Neither calculated nor measured, every value below is a machine-learned model's estimate of what the named method would find. Some random noise has been added.

For the C–Pt complex (C_Si–Pt_Si) in elemental silicon (Si), we find the ML-DFT-HSE06 E_bind (positive means attraction) for neutral pair from neutral constituents to be about 0.3 eV.
If ML-DFT-r2SCAN is used for an interface between ZrGa2 and Ge(100) containing a single Ta interstitial (remark: an idealized interface), the resulting segregation energy (energy change on moving the dopant from inside the semiconductor to its most stable interface site) is -3.6 eV.
[ML-DFT-r2SCAN] The dopant segregation energy for the N interstitial sitting between the Fe3Si film and the SiGe(110) surface (remark: an idealized interface) is about -1.34 eV.
Evaluating the impurity-modified work of separation for Ag(111) on W-terminated tungsten carbide-structured WC(0001) with an amount of C equivalent to 0.86 ML where the two meet (remark: not checked against measurements) with ML-DFT-r2SCAN gives 1.30 J/m^2.
ML-DFT-HSE06 | P on Si's site next to interstitial Cu in zinc-blende SiGe (F-43m, an ordered alloy) | binding energy (positive if they attract) (between neutral defects) | 0.47 eV
Checked the ML-DFT-HSE06 complex binding energy (sum of the two neutral formation energies minus that of the neutral pair) for the nearest-neighbour pair of P at a site normally held by Se and C at a site normally held by Se in ML WSe2 and got 1.0 eV.
In ML-DFT-HSE06, the binding energy E<sub>b</sub> (> 0 is attractive) for neutral pair from neutral constituents associated with H on Ge's site next to Re on Si's site in zinc-blende SiGe (F-43m, an ordered alloy) is about 3.08 eV.
For reference, the ML-r2SCAN+rVV10 relaxed separation energy per unit area for the Zn(0001)/V-terminated A15-structured V3Si(111) interface with 7.9e14 O atoms per square centimetre (remark: this method has passed no lab check, and failed one on pairs that react) is 1.05 J/m^2.
As for one Mg atom in place of a host Si atom located at the SiGe(110)/Pt boundary (remark: an idealized interface), the segregation energy (final minus initial energy as the dopant leaves the semiconductor interior for the best interface site) with ML-DFT-r2SCAN comes out at -2.23 eV.
When the Cu_Si–Ni_i pair in zincblende Si0.5Ge0.5 (an ordered alloy) is treated with ML-DFT-HSE06, the binding energy (positive if they attract) (between neutral defects) is 1.9 eV.
ML-r2SCAN+rVV10 | the interface between Ni(111) and rutile-structured RuO2(110) containing H impurities at 1.1e15 cm⁻² (remark: this method has passed no lab check, and failed one on pairs that react) | relaxed interfacial work of separation | 1.2 J/m^2
In this work, the relaxed film-substrate work of separation for an interface holding 2.7 atoms/nm² of H between Al(111) and C49-structured HfSi2(101) (remark: this method has passed no lab check, and failed one on pairs that react) at the ML-r2SCAN+rVV10 level is 1.9 J/m^2.
According to ML-r2SCAN+rVV10, the work of separation (relaxed separated slabs minus the joined interface, per unit area, with the impurity on its preferred side) for X1 oxyorthosilicate-structured La2SiO5(-101) covered first with 6.9e14 atoms/cm² of Al and then with Ru(0001) (remark: this method failed a lab check: a work of adhesion's change between two substrates) equals 1.35 J/m^2.
